A fitted model's guesses for possibly hypothetical materials

Q: What does ML-r²SCAN+rVV10 give for the hexagonal TaSi₂(0001)/tetragonal HfO₂(101) interface (remark: this method failed a lab check)?
A: The work per unit area to separate the interface into two free surfaces is 1.6 J m⁻².